Machine-learning estimates, not calculations

## GeO2 (P3121), interstitial Ba atoms in charge state +2, α-quartz
ML-r2SCAN results
migration barrier: 0.43 eV

## monoclinic HfO2 (P21/c), vacancy of Hf next to interstitial Cu
ML-estimated HSE06 results
Fermi-level-dependent binding energy at mid-gap: 3.96 eV

## silicon, In_Si-N_i pair
surrogate HSE06 results
remark: shallow levels aren't counted
transition level above valence band (0/-1): 1.12 eV

## baddeleyite (ZrO2), V_Zr-Cu_i complex
ML-predicted HSE06 results
remark: shallow levels aren't counted
(-2/-3) level measured from the valence band maximum: 3.51 eV

## zinc-blende SiGe (F-43m), 1NN complex of one C atom in place of a host Si atom with an interstitial Co atom, an ordered alloy
ML-HSE06 results
remark: shallow levels aren't counted
transition level for +1/0 relative to the VBM: 0.85 eV

## bixbyite Sc2O3, complex of Fe occupying one Sc site and a vacancy left by a missing Sc atom at nearest-neighbour separation
ML-predicted HSE06 results
remark: shallow levels aren't counted
energy of the -3/-4 transition below the conduction band bottom: 1.58 eV

## cubic GaP, Mg_Ga-Cr_i pair
ML-HSE06 results
energy gain upon Mg_Ga(-1) + Cr_i(+1) → Mg_Ga–Cr_i(0): 0.67 eV

## germanium, interstitial Li next to interstitial Na
surrogate HSE06 results
remark: shallow levels aren't counted
+2/0 level, VBM-referenced: 0.62 eV

## ZnTe (F-43m), C_Te-H_i pair
surrogate HSE06 results
remark: shallow levels aren't counted
transition level above valence band (+1/-1): 0.04 eV

## Cu (Fm-3m), P_Cu bound to a nearest-neighbour Cu vacancy, fcc
ML-r2SCAN results
energy barrier for diffusion (excluding formation): 0.88 eV

## fluorite CaF2, substitutional Be on the Ca sublattice paired with O substituting for F
ML-predicted HSE06 results
binding energy (positive if they attract) (Be_Ca(0) + O_F(-1) → Be_Ca–O_F(-1)): 0.76 eV

## 3C-SiC (F-43m), Cl_C-Lu_C pair
surrogate HSE06 results
binding energy for Cl_C(+3) + Lu_C(0) → Cl_C–Lu_C(+3): 0.6 eV

## Y2O3 (Ia-3), Se hopping via vacancies, bixbyite, on O's site, paired with a vacancy of O, charge +2
ML-predicted r2SCAN results
energy barrier for diffusion (excluding formation): 1.96 eV

## ZnS, Ga_i(+1), zinc-blende
ML-predicted r2SCAN results
migration energy: 1.01 eV

## rutile SnO2 (P42/mnm), B-on-Sn substitution with C at a site normally held by O as its nearest neighbour
ML-predicted HSE06 results
reaction energy gain for B_Sn(-1) + C_O(+2) → B_Sn–C_O(+1): 2.76 eV

## alpha-quartz SiO2, Be substituting for Si next to Mg on the Si site
ML-predicted HSE06 results
remark: shallow levels aren't counted
energy of the -2/-3 transition above the valence band top: 4.67 eV

## HfZrO4 (Pc), Sb_Zr substitutional defect paired with the Li_Zr substitutional defect at nearest-neighbour distance, an ordered alloy
surrogate HSE06 results
remark: shallow levels aren't counted
ε(-2/-4) referenced to the valence band edge: 4.33 eV

## Ga2O3 (C2/m), Pd_int, q = 0, β-phase
ML-r2SCAN results
migration energy: 0.41 eV

## GaAs, Co(i) in the +2 charge state, zinc-blende
estimated HSE06 results
kinetic barrier to long-range diffusion: 0.56 eV

## InGaZnO4 (P2/m), complex of La replacing a Ga atom and a Li_Zn substitution, an ordered alloy
surrogate HSE06 results
remark: shallow levels aren't counted
transition level below conduction band (+1/0): 2.5 eV

## wurtzite AlN (P63mc), complex of Mn occupying one Al site and Zn on the Al sublattice at nearest-neighbour separation
surrogate HSE06 results
binding energy with pair and constituents neutral: 1.13 eV

## tetragonal SrTiO3, Y at a Ti site paired with interstitial Ni
ML-predicted HSE06 results
remark: shallow levels aren't counted
E(0/-1) − E_VBM: 2.98 eV

## θ-Al2O3 (C2/m), 1NN complex of La on the Al sublattice with one Mg atom in place of a host Al atom
estimated HSE06 results
remark: shallow levels aren't counted
transition level above valence band (+2/+1): 0.02 eV

## rhombohedral LaAlO3 (R-3c), nearest-neighbor pair of Sr in place of one La atom and Sn replacing a La atom
ML-estimated HSE06 results
fixed-charge binding energy (q = +2): 0.24 eV

## orthorhombic Si2N2O, interstitial Se atom [-2]
ML-r2SCAN results
migration energy: 0.9 eV

## LiTaO3 (R3c), migration of interstitial Fe, rhombohedral, charge +3
ML-r2SCAN results
migration barrier: 2.13 eV

## TiN (Fm-3m), H migration by the vacancy mechanism, rock-salt, on Ti's site, paired with a vacancy of Ti
ML-estimated r2SCAN results
long-range migration barrier: 2.37 eV

## Cu2O, Ga atom at an interstitial site, q = +3, cuprite
ML-r2SCAN results
migration energy: 0.59 eV

## bulk 2H-WSe2, Si interstitial in charge state 0
surrogate HSE06 results
migration barrier: 0.98 eV

## wurtzite GaN (P63mc), interstitial Li as a nearest neighbour of a single Ag atom replacing Ga
ML-HSE06 results
remark: shallow levels aren't counted
thermodynamic +1/0 level above the valence band: 0.42 eV

## anatase TiO2, extra, interstitial nitrogen atom beside a carbon atom at an interstitial site
ML-HSE06 results
binding energy evaluated at mid-gap: -0.1 eV

## litharge-type SnO, extra K atom between lattice sites paired with one C atom in an interstitial position at nearest-neighbour distance
surrogate HSE06 results
remark: shallow levels aren't counted
transition level for +3/+1 relative to the VBM: 0.18 eV